Estimates, from a fitted model

For each compound: ML-estimated energy gap [eV]; ML-estimated static dielectric constant; ML-estimated bulk modulus [GPa]
Eu3Tl2Si2Se8 is 1.9, 13.5, 30.4
LiLa₂SbS₅ is 2.0, 25.9, 54
Pb₀.₀₅Cr₀.₉₅Cl₃ is 2.1, 5.7, 21.1
Cs₄HgSe₄HO₀.₄₆S₀.₀₄ is 1.8, 8.8, 14.9
SrGeHgS4 is 3.0, 12.5, 40.7
Fe₀.₀₅Ga₁.₉₅O₃ is 4.5, 11.8, 194
Tl₁.₂₅Bi₆.₁₆₂₅In₁.₀₈₇₅Pb₃.₅S₁₅ is 1.0, 102, 41.1
BaLu₁.₉Ce₀.₁S₄ is 2.6, 13.8, 67
Rb₃.₈₈Cs₀.₁₂PdP₂S₈ is 2.1, 6.9, 16.9
TlGd₀.₁La₀.₉Te₂ is 1.2, 21.8, 29.9
Fe₁.₉₅Al₀.₀₅O₃ is 2.2, 22.0, 211
KSb(CrO₄)₂ is 1.9, 8.4, 27.4
SbSe3Y3 is 1.1, 16.2, 55
LaBr2.85Cl0.15 is 5.3, 10.5, 30.6
Na2ZnSn1.96Si0.04S6 is 2.9, 8.5, 23.5
CdGd₂S₄ is 2.5, 13.2, 72
SbPbO₂F (space group I4/mmm) is 3.0, 30.1, 48.6
RbCu₀.₀₇W₁.₉₃O₆ is 2.6, 27.8, 93
Er₃PrS₃.₆Se₂.₄ is 1.9, 16.5, 70
FGe₆HoS₅ is 1.5, 18.8, 42.7
ErAl₃S₆ is 3.1, 13.1, 57
MnBiVS5 is 0.9, 24.6, 35.0
In₈Te₁₃.₄₇S₁.₅₃ is 1.0, 23.7, 24.4
LaMg₂H₇Li is 2.9, 12.8, 49.3